crystal, symmetry, method, predicted electronic band gap [eV]
Ir2GaGe, P63/mmc, ML-r2SCAN meta-GGA, 0.00